Approximate values from a learned model for possibly hypothetical materials (not first-principles results).

ML-r2SCAN meta-GGA run on Cs₂CdV₂O₆Cl₂ (space group Cm), temperature: 300 finished: κL (avg., isotopically pure, 300 K, r2SCAN-BTE) = 0.63 W/m·K
ML-r2SCAN meta-GGA run on Sb in the Cu matrix (T = 550 K) finished: segregation free energy at grain boundaries (ΔF_seg) = -0.73 eV
ML-r2SCAN meta-GGA run on Ca₂ZnGe (space group P2₁/m) finished: E_form = -0.55 eV per atom
ML-HSE06 with spin–orbit coupling run on ZnSe/InP interface, coherently strained to (110)-oriented GaAs (remark: this method failed a lab check) finished: valence-band offset (first layer minus the second layer) = -0.70 eV
ML-r2SCAN meta-GGA run on La₂HgP₂Pt₆Au (space group P2₁/m) finished: bulk modulus = 146 GPa
ML-r²SCAN+rVV10 run on C8H15NO6 (space group P1), at 300 K finished: isotopically pure lattice thermal conductivity = 1.72 W/m·K
ML-r2SCAN meta-GGA run on amorphous SiO₂/HfO₂ stack with an oxide layer whose cations are 75% lanthanum and 25% thallium (remark: a learned potential made the glass; this method failed a lab check; the HfO2 is largely crystalline) finished: gate threshold voltage shift = -0.785 V
ML-GW (G₀W₀@r²SCAN) run on Bi₂WO₆ (BWO) (space group C2) finished: predicted bandgap = 3.77 eV
ML-r²SCAN+rVV10 run on LiTa₃O₈(110)/InBO₃(101̄1) (remark: this method failed a lab check) finished: interfacial work of separation = 1.28 J m-2
ML-HSE06 hybrid DFT run on NaNiTc₂O₈ (space group P3̄) finished: predicted bandgap = 0.00 eV
an ML model of a learned potential run on amorphous Si₀.₈₈Y₀.₁₂O₁.₉₄ finished: density ρ = 2.49 g/cc
ML-r2SCAN meta-GGA run on SrMn₂Pt₃ (space group Cm) finished: modulus of elasticity in shear = 44.8 GPa
ML-r²SCAN+rVV10 run on Mn₈P₂O₁₅ (space group P2₁3), neutral oxygen monovacancy (V_O), μ_O at the O-rich limit finished: energy of formation = 4.29 eV
ML-PBEsol with spin–orbit coupling run on Ca₂RhSi (space group I4/mmm) finished: electron-phonon resistivity at 300 K = 25.9 μΩ cm
ML-r²SCAN and r²SCAN+rVV10 run on PbVO₃Br (space group Cm) finished: ε(0) = 29.7
ML-r²SCAN+rVV10 with HSE06 band edges run on film of YMg(110) on SiGe(110) (remark: this method failed a lab check) finished: electron barrier height = 0.61 eV
ML-r2SCAN meta-GGA run on TaFe₆Te₄ (space group P6̄m2) finished: predicted bandgap = 0.00 eV
ML-r2SCAN meta-GGA run on AgPS2 (space group C2/c) (remark: without LO-TO splitting) finished: highest Γ-point phonon frequency = 500 cm⁻¹
ML-r²SCAN+rVV10 run on CsAuTlGa3 (space group Cmcm) finished: bulk modulus = 32.8 GPa
ML-r²SCAN+rVV10 run on C (carbon) (space group P6₃/mmc), dilute Cu solute finished: solution enthalpy referenced to the pure solute element = 6.87 eV
ML-r2SCAN meta-GGA run on ZnHf₂O₅ (space group P2₁/c) finished: hole eff. mass = 2.53 m_e
ML-r²SCAN with HSE06 band edges run on Cr₃Ge/InAlP₂(001) stack (remark: this method failed a lab check) finished: electron barrier height = 1.06 eV
ML-r²SCAN+rVV10 run on amorphous Zr₀.₇Ba₀.₁₈Na₀.₁₂O₁.₆₄ (remark: a learned potential made the glass) finished: density ρ = 5.16 g/cc
ML-r²SCAN+rVV10 run on Th₅CdAs₄ (space group R3m), (101̄4) surface finished: WF = 3.19 eV